compound & symmetry & method & conduction spin splitting coefficient α [eV Å] \\
\hline
H$_{10}$C$_{10}$N$_{3}$ & P-1 & ML-r2SCAN + SOC & 0.000 \\
TiTlKO$_{3}$ & Cmcm & ML-r2SCAN + SOC & 0.000 \\
MgMoTeO$_{6}$ (magnesium telluromolybdate) & P2$_{1}$2$_{1}$2 & ML-r2SCAN + SOC & 0.205 \\
KRbCO$_{3}$ & C2/c & ML-r2SCAN + SOC & 0.000 \\
BaSrTi2N4 & P-1, no. 2 & ML-r2SCAN + SOC & 0.000 \\
YBiO3 & R3 & ML-r2SCAN + SOC & 1.000 \\
TlCsCl$_{2}$ & Ccc2 & ML-r2SCAN + SOC & 0.406 \\
In$_{2}$TlRbCl$_{4}$ & P2/m & ML-r2SCAN + SOC & 0.000 \\
Y3PuO7 & P42/nbc & ML-r2SCAN + SOC & 0.000 \\
SnAg$_{2}$TeS$_{2}$ & Imm2 & ML-r2SCAN + SOC & 0.974 \\
C$_{17}$H$_{14}$ThOP & P-1 & ML-r2SCAN + SOC & 0.000 \\
Y$_{2}$InSe$_{5}$H & Cmc2$_{1}$ & ML-r2SCAN + SOC & 0.098 \\
Y$_{2}$SrTe$_{4}$ & I-42d & ML-r2SCAN + SOC & 0.082 \\
C$_{5}$H$_{8}$ClNO$_{3}$ & P2$_{1}$2$_{1}$2$_{1}$ & ML-r2SCAN + SOC & 0.067 \\
C$_{6}$H$_{8}$BaO$_{10}$Se$_{2}$ & P-1 & ML-r2SCAN + SOC & 0.000 \\
PtZnLa$_{2}$O$_{6}$ & C2/m & ML-r2SCAN + SOC & 0.000 \\
Zr$_{4}$RaBa$_{3}$O$_{12}$ & Pnma & ML-r2SCAN + SOC & 0.000 \\
SnF$_{3}$ & Fm-3m & ML-r2SCAN + SOC & 0.000 \\
C$_{16}$H$_{22}$N$_{2}$O$_{20}$Nb$_{4}$Zn$_{3}$ & P-1 & ML-r2SCAN + SOC & 0.000 \\
N$_{10}$H$_{16}$In$_{2}$ & P2$_{1}$/c & ML-r2SCAN + SOC & 0.000 \\
SrSi$_{2}$O$_{5}$ & P-1 & ML-r2SCAN + SOC & 0.000 \\
ZrCaGeO$_{5}$ & C2/c & ML-r2SCAN + SOC & 0.000 \\
NbCs$_{2}$N$_{4}$ & C2/m & ML-r2SCAN + SOC & 0.000 \\
Mg$_{3}$Cs$_{2}$Cl$_{8}$ & C2/m & ML-r2SCAN + SOC & 0.000 \\
C$_{3}$H$_{6}$CuIN$_{2}$Ga & P2$_{1}$/c & ML-r2SCAN + SOC & 0.000 \\
Ag$_{2}$CaBaN$_{2}$ & P-3m1 & ML-r2SCAN + SOC & 0.000 \\
BaTaF7 & P2_1/m & ML-r2SCAN + SOC & 0.000 \\
Al$_{12}$SmLi$_{3}$Sb$_{12}$Br$_{6}$ & P1 & ML-r2SCAN + SOC & 0.150 \\
V$_{3}$Ba$_{2}$HO$_{9}$ & P-1 & ML-r2SCAN + SOC & 0.000 \\
Nb$_{3}$Mo$_{2}$F$_{9}$ & C2/m & ML-r2SCAN + SOC & 0.000 \\
InSe2 & C2/m & ML-r2SCAN + SOC & 0.000 \\
HgMg$_{2}$HfCs$_{2}$Se$_{6}$ & P-1 & ML-r2SCAN + SOC & 0.000 \\